{"compound": "La₀.₃₉Mg₀.₃₃Si₀.₂₈O₁.₀₂N₀.₃ glass", "method": "ML-r2SCAN", "remark": "a learned potential made the glass", "formation energy [eV/atom]": -2.7}
{"compound": "amorphous As37Ga24Se23Te16", "method": "ML-r2SCAN+D3", "remark": "a learned potential made the glass", "formation energy [eV/atom]": -0.2}
{"compound": "Si₀.₇₁Sr₀.₂₉O₀.₉₆N₀.₅ glass", "method": "ML-r2SCAN", "remark": "a learned potential made the glass", "formation energy [eV/atom]": -2.4}
{"compound": "amorphous Sb9Si3Te75Se13", "method": "ML-r2SCAN+D3", "remark": "a learned potential made the glass", "formation energy [eV/atom]": 0.1}
{"compound": "amorphous Si33Ge13Se47Te7", "method": "ML-r2SCAN+D3", "remark": "a learned potential made the glass", "formation energy [eV/atom]": -0.2}
{"compound": "amorphous Ge24Si14Se37S25", "method": "ML-r2SCAN+D3", "remark": "a learned potential made the glass", "formation energy [eV/atom]": -0.3}
{"compound": "Si₁₃As₁₂Te₅₁S₂₄ glass (at.%)", "method": "ML-r2SCAN+D3", "remark": "a learned potential made the glass", "formation energy [eV/atom]": -0.1}
{"compound": "amorphous La57Sb43 oxide", "method": "ML-r2SCAN", "remark": "a learned potential made the glass", "formation energy [eV/atom]": -2.8}
{"compound": "Si₇Sb₄₁Te₃₃Se₁₉ glass (at.%)", "method": "ML-r2SCAN+D3", "remark": "a learned potential made the glass", "formation energy [eV/atom]": -0.1}
{"compound": "Ga₁₆Ge₃₅Te₄₄Se₅ glass (at.%)", "method": "ML-r2SCAN+D3", "remark": "a learned potential made the glass", "formation energy [eV/atom]": -0.1}
{"compound": "Ge₅₃Te₁₆S₃₁ glass (at.%)", "method": "ML-r2SCAN+D3", "remark": "a learned potential made the glass", "formation energy [eV/atom]": -0.1}
{"compound": "Ga₉As₁₃Te₄₁S₃₇ glass (at.%)", "method": "ML-r2SCAN+D3", "remark": "a learned potential made the glass", "formation energy [eV/atom]": -0.1}
{"compound": "Mg₀.₅₅Si₀.₃₄Ti₀.₁₁O₀.₉₇N₀.₃₂ glass", "method": "ML-r2SCAN", "remark": "a learned potential made the glass", "formation energy [eV/atom]": -2.5}
{"compound": "a-Si0.78La0.22OxNy (N/(N+O) = 0.23)", "method": "ML-r2SCAN", "remark": "a learned potential made the glass", "formation energy [eV/atom]": -2.6}
{"compound": "Ge₂₆Si₁₃Se₆₁ glass (at.%)", "method": "ML-r2SCAN+D3", "remark": "a learned potential made the glass", "formation energy [eV/atom]": -0.3}
{"compound": "Ga₅₀Si₁₂As₃₀Se₈ glass (at.%)", "method": "ML-r2SCAN+D3", "remark": "a learned potential made the glass", "formation energy [eV/atom]": -0.4}
{"compound": "GeO₂–Y₂O₃ glass (94.7 mol% GeO₂, 5.3 mol% Y₂O₃)", "method": "ML-r2SCAN", "remark": "a learned potential made the glass", "formation energy [eV/atom]": -2.2}
{"compound": "SiO₂–SrO glass (89 mol% SiO₂, 11 mol% SrO)", "method": "ML-r2SCAN", "remark": "a learned potential made the glass", "formation energy [eV/atom]": -3.0}
{"compound": "Si₀.₃₉Al₀.₃₂Sc₀.₂₁La₀.₀₈O₀.₉₄N₀.₅ glass", "method": "ML-r2SCAN", "remark": "a learned potential made the glass", "formation energy [eV/atom]": -2.5}
{"compound": "Ga₃₄Ge₁₃Te₄₃S₁₀ glass (at.%)", "method": "ML-r2SCAN+D3", "remark": "a learned potential made the glass", "formation energy [eV/atom]": -0.3}
{"compound": "Si₀.₅₈Ti₀.₄₂O₁.₂₉N₀.₄₈ glass", "method": "ML-r2SCAN", "remark": "a learned potential made the glass", "formation energy [eV/atom]": -2.4}
{"compound": "amorphous Ga59Mg27La14 oxide", "method": "ML-r2SCAN", "remark": "a learned potential made the glass", "formation energy [eV/atom]": -2.6}
{"compound": "Ge₄₇Si₁₀Se₄₃ glass (at.%)", "method": "ML-r2SCAN+D3", "remark": "a learned potential made the glass", "formation energy [eV/atom]": -0.1}
{"compound": "amorphous Si84Sr16 oxynitride with 11% N", "method": "ML-r2SCAN", "remark": "a learned potential made the glass", "formation energy [eV/atom]": -2.7}
{"compound": "Al₂O₃–La₂O₃–SiO₂ glass (35.8 mol% Al₂O₃, 26.8 mol% La₂O₃, 37.4 mol% SiO₂)", "method": "ML-r2SCAN", "remark": "a learned potential made the glass", "formation energy [eV/atom]": -3.3}
{"compound": "La₀.₆₁Si₀.₃₉O₀.₉₉N₀.₄₇ glass", "method": "ML-r2SCAN", "remark": "a learned potential made the glass", "formation energy [eV/atom]": -2.8}
{"compound": "amorphous Ge14Ga10S76", "method": "ML-r2SCAN+D3", "remark": "a learned potential made the glass", "formation energy [eV/atom]": -0.2}
{"compound": "Si₀.₉₅Sc₀.₀₅O₁.₆₁N₀.₂₄ glass", "method": "ML-r2SCAN", "remark": "a learned potential made the glass", "formation energy [eV/atom]": -2.6}
{"compound": "Ge₃₀S₄₀Sb₃₀ glass", "method": "ML-r2SCAN+D3", "remark": "a learned potential made the glass", "formation energy [eV/atom]": -0.1}
{"compound": "amorphous Si61Mg26Al13 oxide", "method": "ML-r2SCAN", "remark": "a learned potential made the glass", "formation energy [eV/atom]": -2.9}
{"compound": "Al₂O₃–MgO–Ta₂O₅–SiO₂ glass (35.7 mol% Al₂O₃, 42.9 mol% MgO, 7.1 mol% Ta₂O₅, 14.3 mol% SiO₂)", "method": "ML-r2SCAN", "remark": "a learned potential made the glass", "formation energy [eV/atom]": -3.0}
{"compound": "amorphous As oxynitride with 24% N", "method": "ML-r2SCAN", "remark": "a learned potential made the glass", "formation energy [eV/atom]": -1.4}